Surrogate-model predictions

{"formula": "YF₃", "sg": "Pnma", "case": "Brᵢ migration, orthorhombic, singly positive", "xc": "ML-estimated r²SCAN", "migration barrier [eV]": 0.89}
{"formula": "HfO₂", "sg": "P2₁/c", "case": "Pdᵢ migration, monoclinic, net charge +4", "xc": "estimated r²SCAN", "migration barrier [eV]": 3.67}
{"formula": "SrTiO₃", "sg": "I4/mcm", "case": "vacancy-mediated F diffusion on the O sublattice, tetragonal, singly positive", "xc": "ML-estimated HSE06", "migration barrier [eV]": 2.04}
{"formula": "YOF", "sg": "R3̄m", "case": "Asᵢ migration, rhombohedral, triply positive", "xc": "ML-estimated HSE06", "migration barrier [eV]": 1.8}
{"formula": "SiC", "sg": "F4̄3m", "case": "Hfᵢ migration, 3C, net charge 0", "xc": "ML-HSE06", "migration barrier [eV]": 1.92}
{"formula": "ZrO₂", "sg": "P4₂/nmc", "case": "vacancy-mediated S diffusion on the O sublattice, tetragonal, doubly positive", "xc": "ML-predicted r²SCAN", "migration barrier [eV]": 1.53}
{"formula": "BN", "sg": "F4̄3m", "case": "vacancy-mediated Cd diffusion on the B sublattice, zinc-blende, net charge -4", "xc": "ML-r²SCAN", "migration barrier [eV]": 3.37}
{"formula": "Al₂O₃", "sg": "R3̄c", "case": "vacancy-mediated Sr diffusion on the Al sublattice, corundum, net charge -4", "xc": "estimated r²SCAN", "migration barrier [eV]": 2.6}
{"formula": "Ru", "sg": "P6₃/mmc", "case": "vacancy-mediated B diffusion on the Ru sublattice, hcp", "xc": "ML-r²SCAN", "migration barrier [eV]": 1.61}
{"formula": "Si", "sg": "Fd3̄m", "case": "vacancy-mediated Se diffusion on the Si sublattice, diamond-cubic, doubly negative", "xc": "surrogate r²SCAN", "migration barrier [eV]": 1.77}
{"formula": "Cu₂O", "sg": "Pn3̄m", "case": "Zrᵢ migration, cuprite, net charge +4", "xc": "ML-HSE06", "migration barrier [eV]": 1.03}
{"formula": "ZnTe", "sg": "F4̄3m", "case": "Snᵢ migration, zinc-blende, doubly positive", "xc": "estimated r²SCAN", "migration barrier [eV]": 1.05}
{"formula": "Y₂O₃", "sg": "Ia3̄", "case": "vacancy-mediated S diffusion on the O sublattice, bixbyite, doubly positive", "xc": "estimated HSE06", "migration barrier [eV]": 1.9}
{"formula": "In₂O₃", "sg": "Ia3̄", "case": "Geᵢ migration, bixbyite, net charge +4", "xc": "ML-predicted HSE06", "migration barrier [eV]": 1.48}
{"formula": "TiC", "sg": "Fm3̄m", "case": "vacancy-mediated Pt diffusion on the C sublattice, rock-salt", "xc": "ML-estimated r²SCAN", "migration barrier [eV]": 4.92}
{"formula": "ordered Si₀.₅Ge₀.₅", "sg": "F4̄3m", "case": "Coᵢ migration, ordered zinc-blende, net charge 0", "xc": "ML-estimated r²SCAN", "migration barrier [eV]": 0.39}
{"formula": "WSe2", "sg": "P63/mmc", "case": "P migration by the interstitial mechanism, bulk 2H, charge +1", "xc": "surrogate r²SCAN", "migration barrier [eV]": 0.95}
{"formula": "ZnO", "sg": "P6₃mc", "case": "vacancy-mediated N diffusion on the O sublattice, wurtzite, singly negative", "xc": "ML-HSE06", "migration barrier [eV]": 2.86}
{"formula": "Si3N4", "sg": "P63/m", "case": "Mg migration by the interstitial mechanism, β-phase, charge 0", "xc": "ML-predicted r²SCAN", "migration barrier [eV]": 0.37}
{"formula": "ZrSiO₄", "sg": "I4₁/amd", "case": "Taᵢ migration, zircon-type, net charge +5", "xc": "surrogate r²SCAN", "migration barrier [eV]": 1.1}
{"formula": "SnO2", "sg": "P42/mnm", "case": "N migration by the interstitial mechanism, rutile, charge -3", "xc": "ML-HSE06", "migration barrier [eV]": 1.42}
{"formula": "BAs", "sg": "F4̄3m", "case": "vacancy-mediated K diffusion on the B sublattice, zinc-blende, singly positive", "xc": "estimated r²SCAN", "migration barrier [eV]": 3.68}
{"formula": "Ge", "sg": "Fd3̄m", "case": "Pdᵢ migration, diamond-cubic, doubly positive", "xc": "ML-predicted r²SCAN", "migration barrier [eV]": 0.39}
{"formula": "MoS2", "sg": "P63/mmc", "case": "Ba migration by the interstitial mechanism, bulk 2H, charge +2", "xc": "estimated HSE06", "migration barrier [eV]": 1.44}
{"formula": "Sc₂O₃", "sg": "Ia3̄", "case": "vacancy-mediated Cl diffusion on the O sublattice, bixbyite, triply positive", "xc": "estimated r²SCAN", "migration barrier [eV]": 1.84}
{"formula": "HfSiO₄", "sg": "I4₁/amd", "case": "Feᵢ migration, zircon-type, singly positive", "xc": "ML-predicted r²SCAN", "migration barrier [eV]": 0.5}
{"formula": "SnO", "sg": "P4/nmm", "case": "W migration by the interstitial mechanism, tetragonal, charge +2", "xc": "ML-estimated HSE06", "migration barrier [eV]": 1.19}
{"formula": "MgO", "sg": "Fm3̄m", "case": "Pdᵢ migration, rock-salt, singly positive", "xc": "ML-predicted r²SCAN", "migration barrier [eV]": 0.45}
{"formula": "Y3Al5O12", "sg": "Ia-3d", "case": "Be migration by the interstitial mechanism, garnet, charge +2", "xc": "ML-estimated HSE06", "migration barrier [eV]": 0.91}
{"formula": "GaP", "sg": "F4̄3m", "case": "Asᵢ migration, zinc-blende, net charge 0", "xc": "ML-predicted HSE06", "migration barrier [eV]": 0.62}
{"formula": "LiTaO₃", "sg": "R3c", "case": "Geᵢ migration, rhombohedral, net charge +4", "xc": "estimated r²SCAN", "migration barrier [eV]": 2.46}
{"formula": "GaN", "sg": "P6₃mc", "case": "vacancy-mediated Ta diffusion on the Ga sublattice, wurtzite, singly negative", "xc": "estimated r²SCAN", "migration barrier [eV]": 2.64}